Estimates for ideal, clean interfaces

We ran ML-predicted r²SCAN+rVV10 on Fm-3m CoSi2(110) on R-3c NdAlO3(10-14) (remark: this method failed a lab check: work of separation) and found that its work of interfacial separation is 1.59 J/m^2. We ran ML-predicted r²SCAN+rVV10 on monoclinic TaSe3(10-2) on trigonal Zr5Te6(11-20) and found that its work of interfacial separation is 1.19 J/m^2. We ran ML-predicted r²SCAN+rVV10 on orthorhombic SrSnO3(010) on tetragonal Ba2CaWO6(001) and found that its work of interfacial separation is 3.08 J/m^2. We ran ML-predicted r²SCAN+rVV10 on rhombohedral KErS2(10-14) on monoclinic SrBi2O4(100) and found that its work of interfacial separation is 0.36 J/m^2. We ran ML-predicted r²SCAN+rVV10 on tetragonal Zr2Ni(110) on hexagonal Sm(0001) and found that its work of interfacial separation is 2.84 J/m^2. We ran ML-predicted r²SCAN+rVV10 on TiN(001) on Mo-ended MoB2(0001) (rhombohedral MoB2 structure) (remark: this method has passed no lab check, and failed one on pairs that react) and found that its work of separation (WoS) is 2.76 J/m^2. When cubic ScPt3(110) on hexagonal Pt2Si3(0001) is calculated with ML-predicted r²SCAN+rVV10, the work of interfacial separation is 4.12 J/m^2. When hexagonal Ti(10-11) on hexagonal AlN(10-10) is calculated with ML-predicted r²SCAN+rVV10 (remark: this method failed a lab check: work of separation), the work of interfacial separation is 3.47 J/m^2. We ran ML-predicted r²SCAN+rVV10 on P63/mmc V2GaC(0001) on P6/mmm AlB2(0001) and found that its work of interfacial separation is 6.37 J/m^2. When the Al-terminated V2AlC(0001) (211 MAX structure)–Cu3Au(111) interface is calculated with ML-predicted r²SCAN+rVV10 (remark: this method has passed no lab check, and failed one on pairs that react), the work of separation (WoS) is 3.18 J/m^2. When Fm-3m K2SnCl6(110) on Fd-3m Ge(111) is calculated with ML-predicted r²SCAN+rVV10, the work of interfacial separation is 0.39 J/m^2. We ran ML-predicted r²SCAN+rVV10 on trigonal Ti2O(10-10) on wurtz-stannite AgCd2GaS4(010) (remark: this method failed a lab check: work of separation) and found that its work of interfacial separation is 2.74 J/m^2.